# Approximate values from a learned model for materials that may not exist

Tl2PdHgH6 [Fm-3m] was studied in ML-r²SCAN + spin-orbit coupling, where its valence spin splitting coefficient α equals 0.000 eV Å.

K₂TlSbBr₆ [#146] was studied in ML-r²SCAN + spin-orbit coupling, where its valence spin splitting coefficient α equals 0.254 eV Å.

Y₂TiO₅ [#62] was studied in ML-r²SCAN + spin-orbit coupling, where its valence spin splitting coefficient α equals 0.000 eV Å.

Within ML-r²SCAN + spin-orbit coupling, Ta₂O₅ [#15] is found to have a valence spin splitting coefficient α of 0.000 eV Å.